Estimates from a network trained on simulations for known or invented materials (not first-principles results).

Calculations on melt-quenched amorphous (La2O3)0.389(TiO2)0.444(SrO)0.167 with ML-r²SCAN (remark: a learned potential made the glass) yield an ε(0) of 22.3.
Calculations on melt-quenched amorphous (TeO2)0.69(TiO2)0.31 with ML-r2SCAN+rVV10 (remark: a learned potential made the glass) yield an elastic modulus of 55 GPa.
Calculations on orthorhombic Ba2 Mo1 O5 [Pna21] with ML-r²SCAN yield an electronic dielectric constant of 4.22.
With ML-r²SCAN, we obtain for a neutral Hf vacancy in rhombohedral Hf1 Te6 Th2 [R-3] (under hafnium-rich conditions) an energy of formation of 5.05 eV.
Calculations on a-Zr0.77La0.23O1.885 with ML-r2SCAN+rVV10 (remark: a learned potential made the glass) yield an elastic modulus of 122 GPa.
Calculations on orthorhombic sodium pentasulfide (Na2S5) [Pnma] with ML-r2SCAN+rVV10 yield an ε(0) of 6.6.
With ML-r²SCAN, we obtain for cubic Be4 Ni1 Ti1 [F-43m] an E_form of -0.36 eV per atom.
With ML-r2SCAN with HSE06 band edges, we obtain for AlP(110) covered by V5Si3 (remark: this method failed a lab check) a ΦBn of 0.64 eV.
Calculations on La3Mg2SiSb3O16 [P-1] with ML-HSE yield an estimated bandgap energy of 5.03 eV.
Calculations on melt-quenched amorphous Si0.88K0.12O0.968N0.568 with ML-r2SCAN+rVV10 (remark: a learned potential made the glass) yield an energy of formation of -2.15 eV per atom.
With ML-r²SCAN, we obtain for SnTa on a-Al2O3 (remark: a learned potential made the glass; this method failed a lab check) an effective work function (EWF) of 4.53 eV.
With ML-r²SCAN, we obtain for Nb at infinite dilution in platinum (Pt) an enthalpy of solution from the pure element of -3.55 eV.
With ML-r²SCAN, we obtain for tetragonal P2 Sr2 Zn1 [I4/mmm] a hole mass of 0.54 m0.
With ML-r2SCAN+rVV10, we obtain for Ba2Pd [P63mc] an estimated bandgap energy of 0.00 eV.
With ML-r2SCAN+rVV10, we obtain for hexagonal KBH14C17 [P63/mmc] an estimated bandgap energy of 2.94 eV.
With ML-HSE, we obtain for MgAuInS2 [P3m1] an estimated bandgap energy of 0.79 eV.
Calculations on a Ni(100) contact to monolayer PtS2 with ML-r2SCAN+rVV10 with HSE06 band edges (remark: this method failed a lab check) yield a ΦBn of 1.25 eV.
Calculations on the tetragonal Sr3SiO5(101)/orthorhombic CaSO4(100) interface with ML-r2SCAN+rVV10 (remark: this method failed a lab check) yield a work of separation of 0.99 J/m².
With ML-HSE, we obtain for orthorhombic Fe1 O6 Si2 Sr1 [Pbcn] an estimated bandgap energy of 3.62 eV.
With ML-HSE06+SOC, we obtain for Al0.6875Ga0.3125As/Al0.5Ga0.5As0.625Sb0.375 on GaAs(001) (remark: this method failed a lab check) a valence band lineup (first layer measured from the second layer) of -0.74 eV.
Calculations on NbCrN on GaN(0001) with ML-r2SCAN with HSE06 band edges (remark: this method failed a lab check) yield a ΦBn of 0.71 eV.
With ML-r²SCAN, we obtain for HfBa on a-ZrO2 (remark: a learned potential made the glass; this method failed a lab check) an effective work function (EWF) of 3.56 eV.
Calculations on the triclinic Bi4 Pt2 Yb3(010) surface [P-1] with ML-r²SCAN yield a work function of 3.83 eV.
Calculations on the Se interstitial in monoclinic Cu2 Mg1 Si1 Te4 [Pc] with an ML model of the study of a defect (r2SCAN+rVV10, against HSE06's band edges) (remark: further charges may be stable) yield a ΔEf of the defect at midgap under optimal growth conditions for its formation of 2.13 eV.
With ML-r2SCAN+rVV10, we obtain for melt-quenched amorphous (HfO2)0.51(ZrO2)0.35(TiO2)0.14 (remark: a learned potential made the glass) an elastic modulus of 142 GPa.
With ML-r²SCAN, we obtain for GaSbO4 [P-421m] an ε_elec from r2SCAN of 4.12.
With ML-HSE, we obtain for Cs3BiS3 [P21/m] an estimated bandgap energy of 2.93 eV.
With ML-r2SCAN+rVV10 with HSE06 band edges, we obtain for the rhombohedral NaYS2(10-14)/orthorhombic Ca3GeO(121) heterojunction, fit 3 a valence band lineup (film measured from the substrate) of -3.45 eV.
Calculations on the orthorhombic SrCaSi(100)/tetragonal KAlF4(001) heterojunction with ML-r2SCAN+rVV10 with HSE06 band edges yield a valence band lineup (film measured from the substrate) of 7.04 eV.
With ML-r²SCAN, we obtain for cubic Cu2 O7 Th2 [Fd-3m] an estimated bandgap energy of 0.17 eV.
Calculations on the orthorhombic Be1 O3 Si1(110) surface [Cmme] with ML-r²SCAN yield a surface energy γ of 0.82 J/m².
With ML-r²SCAN, we obtain for a neutral Ca vacancy in tetragonal Ba1 Ca3 O12 Zr4 [I4mm] (under calcium-rich conditions) an energy of formation of 9.08 eV.